Machine-learning estimates, not calculations

film of L12 VIr3(110) on perovskite CaSnO3(010) by ML-predicted r²SCAN+rVV10 (remark: this method failed a lab check: work of separation) → ideal work of separation 2.96 J/m2
film of triclinic Nb2Se9(001) on zircon-type TaBO4(100) by ML-predicted r²SCAN+rVV10 → ideal work of separation 1.08 J/m2
film of hexagonal Ho(10-10) on L10 NbIr(101) by ML-predicted r²SCAN+rVV10 → ideal work of separation 3.67 J/m2
film of tetragonal NbPd3(001) on tetragonal Ni2B(101) by ML-predicted r²SCAN+rVV10 → ideal work of separation 4.55 J/m2
film of TiSi2(010) [Cmcm] on cubic HfRu(110) by ML-predicted r²SCAN+rVV10 → ideal work of separation 3.99 J/m2
Fm-3m ScB12(110) on Pca21 ZrO2(110) by ML-predicted r²SCAN+rVV10 (remark: this method failed a lab check: work of separation) → ideal work of separation 2.89 J/m2
film of tetragonal Sn(110) on orthorhombic Na2PtO2(010) by ML-predicted r²SCAN+rVV10 (remark: this method failed a lab check: work of separation) → ideal work of separation 0.89 J/m2
film of cubic MgAl2O4(100) on cubic CsF(100) by ML-predicted r²SCAN+rVV10 → ideal work of separation 1.3 J/m2
film of hcp Os(10-11) on B20 PdGa(110) by ML-predicted r²SCAN+rVV10 → ideal work of separation 4.17 J/m2
film of monoclinic NbAs2(10-1) on orthorhombic Ti9Se2(010) by ML-predicted r²SCAN+rVV10 → ideal work of separation 1.9 J/m2
AgMg(110) on ZnF2(100) (rutile structure) by ML-predicted r²SCAN+rVV10 (remark: this method has passed no lab check, and failed one on pairs that react) → ideal work of separation 1.13 J/m2
film of cubic Ir(100) on cubic BaS(100) by ML-predicted r²SCAN+rVV10 (remark: this method failed a lab check: work of separation) → ideal work of separation 1.63 J/m2